Machine-learning estimates, not calculations

ML-estimated r2SCAN+rVV10 gives the orthorhombic SrSi6N8(100)/orthorhombic Si2N2O(010) interface an ideal work of separation of 5.1 J/m^2. ML-estimated r2SCAN+rVV10 predicts that Ce(001) in contact with CdF2(111) (remark: this method failed a lab check: a work of adhesion's change between two substrates) has an ideal work of separation of 2.6 J/m^2. ML-estimated r2SCAN+rVV10 gives the tetragonal Ca4As2O(001)/rhombohedral PrAlO3(11-20) interface an ideal work of separation of 1 J/m^2. ML-estimated r2SCAN+rVV10 predicts that Fd-3m Bi2Ir2O7(111) on Fd-3m LuRh2(100) has an ideal work of separation of 3.3 J/m^2. ML-estimated r2SCAN+rVV10 gives Pnnm CaBr2(010) on Fm-3m KBr(100) an ideal work of separation of 0.2 J/m^2. ML-estimated r2SCAN+rVV10 gives the C-type Lu2O3(100)/orthorhombic BaBr2(100) interface an ideal work of separation of 1.1 J/m^2. ML-estimated r2SCAN+rVV10 gives the L21 Co2FeGa(111)/α-W(110) interface an ideal work of separation of 5.5 J/m^2. ML-estimated r2SCAN+rVV10 predicts that the cubic Nb3Pt(110)/fcc Pt(110) interface has an ideal work of separation of 5.7 J/m^2. ML-estimated r2SCAN+rVV10 gives the tetragonal Zr2Ni(101)/bcc Nb(111) interface an ideal work of separation of 3.9 J/m^2. ML-estimated r2SCAN+rVV10 gives Cmcm Hf3AlN(021) on P-6m2 NbN(10-12) an ideal work of separation of 4.3 J/m^2. ML-estimated r2SCAN+rVV10 predicts that Pnma TiB(001) on Fm-3m LaS(100) has an ideal work of separation of 2 J/m^2. ML-estimated r2SCAN+rVV10 predicts that the face-centered cubic Ag(111)/D03 LaMg3(111) interface has an ideal work of separation of 2 J/m^2. ML-estimated r2SCAN+rVV10 predicts that I4/mmm SnF4(001) on Amm2 BaTiO3(100) has an ideal work of separation of 0.7 J/m^2. ML-estimated r2SCAN+rVV10 predicts that the cubic LaTe(100)/tetragonal VNi3(001) interface has an ideal work of separation of 2.3 J/m^2. ML-estimated r2SCAN+rVV10 predicts that CuPd(110) on C(111) (diamond structure) (remark: this method failed its lab check) has an ideal work of separation of 1.8 J/m^2. ML-estimated r2SCAN+rVV10 predicts that the rhombohedral PtTe(0001)/tetragonal InGaAs2(100) [zincblende (110)] interface (remark: this method failed a lab check: work of separation) has an ideal work of separation of 0.4 J/m^2. ML-estimated r2SCAN+rVV10 predicts that Fm-3m LaMg3(100) on F-43m SiGe(110) (remark: this method failed a lab check: work of separation) has an ideal work of separation of 2.3 J/m^2. ML-estimated r2SCAN+rVV10 gives the trigonal TiSe2(0001)/cubic Fe3O4(111) interface an ideal work of separation of 1.7 J/m^2. ML-estimated r2SCAN+rVV10 gives Im-3m Ta(111) on Pm-3m ZrRh3(111) an ideal work of separation of 4.6 J/m^2. ML-estimated r2SCAN+rVV10 predicts that the C15 NdMg2(111)/cubic Laves phase YPt2(110) interface has an ideal work of separation of 3.1 J/m^2. ML-estimated r2SCAN+rVV10 predicts that the fcc Pb(111)/tetragonal Ti2N(110) interface has an ideal work of separation of 2.7 J/m^2. ML-estimated r2SCAN+rVV10 predicts that the orthorhombic NiGe(101)/trigonal AgScSe2(10-10) interface (remark: this method failed a lab check: work of separation) has an ideal work of separation of 1.5 J/m^2. ML-estimated r2SCAN+rVV10 predicts that Fm-3m Li2Te(111) on F-43m GaP(110) has an ideal work of separation of 0.4 J/m^2. ML-estimated r2SCAN+rVV10 predicts that the cubic LaMg(100)/trigonal CuScS2(11-20) interface (remark: this method failed a lab check: work of separation) has an ideal work of separation of 1.8 J/m^2.